ML-r2SCAN+rVV10 predicts that an orthorhombic BaSiO3(001)/hexagonal AuSn(0001) stack (remark: this method failed a lab check) has a work of separation W_sep of 0.73 J/m2. ML-r²SCAN gives orthorhombic BeGe2 in Fdd2, orthorhombic a direction-averaged coefficient of linear thermal expansion (CLTE) at 300 K of 9.3 10⁻⁶/K. ML-r2SCAN+U predicts that LiV2(SbO4)3 in P21/c has an effective mass (holes) of 14.4 mₑ. ML-r²SCAN gives a dilute Ru solute in Ca in Im-3m an enthalpy of solution from the pure element of 0.87 eV. ML-RPBE gives monoclinic Ti5Ni7 (001) in C2/m, monoclinic a S adsorption energy (RPBE) of -2.48 eV. ML-r2SCANh gives orthorhombic Tb2TiO5 (remark: without LO-TO splitting) a top zone-centre optical mode of 862 cm^-1. ML-HSE06 gives the (001) surface of Cd4TeSe2S in P-4m2 (from the bulk band edges) an ionisation energy of 5.79 eV. ML-r²SCAN predicts that triclinic Mg3Ti2As6IrO18 in P-1, triclinic has an E_form of -1.99 eV atom⁻¹. ML-GGA-PBEsol gives orthorhombic Ba3Zr2ZnSn in Amm2, orthorhombic an E_form of -0.16 eV atom⁻¹. ML-r2SCAN with HSE06 band edges gives K on Ba's site in BaZnF4 in Cmc21 (remark: further charges may be stable) an acceptor level (0/−1) above Ev of 1.63 eV. ML-r2SCAN+rVV10 predicts that In(101)/1L-phosphorene has an unrelaxed W_sep of 0.51 J/m2. ML-HSE06 predicts that monoclinic Rb2KBP2 (31-2) in C2/c, monoclinic (from the bulk band edges) has an ionisation energy of 3.30 eV.